Rough figures, taken from calculations and perturbed at random

approximate r2SCAN gives Ag in interstitial configuration in charge state 0 in BN (P63/mmc) (hexagonal, unpaired electrons: 1) a migration barrier (within the (0 0 1) plane) of 0.3 eV.
approximate HSE06 predicts that a nearest-neighbor pair of a Sr_Hf substitution and carbon substituting for oxygen in HfO2 (Pca21) has an energy gain upon C_O(-1) + Sr_Hf(-2) → C_O–Sr_Hf(-3) of -0.72 eV.
approximate HSE06 predicts that C on O's site next to Si on Ga's site in β-Ga2O3 (C2/m) (remark: C_O–Si_Ga(+5) may not be converged) has a complex binding energy for total charge +5 of -1.46 eV.
approximate HSE06 predicts that H migration by the interstitial mechanism in HfZrO4 (Pc) (ordered ferroelectric, charge +1) has a migration barrier (within the (0 1 0) plane) of 0.65 eV.
approximate HSE06 gives C on the O sublattice directly beside F at an interstitial site in α-quartz SiO2 (remark: C_O–F_i can rearrange into a lower defect) a +1/0 thermodynamic level (from VBM) of 2.55 eV.
approximate HSE06 gives a nearest-neighbor pair of the Ga vacancy and Zn in place of one Ga atom in zinc-blende GaSb a fixed-charge binding energy for Zn_Ga(-1) + v_Ga(-3) → Zn_Ga–v_Ga(-4) of -0.72 eV.
approximate HSE06 predicts that N occupying one O site next to the Al-on-La substitution in hexagonal La2O3 (P-3m1) (remark: Al_La–N_O(+5) may not be converged) has a +5/+4 level relative to the VBM of 1.57 eV.
approximate r2SCAN predicts that interstitial B in charge state +3 in zinc-blende ZnS has a rate-limiting migration barrier (in all three dimensions) of 1.26 eV.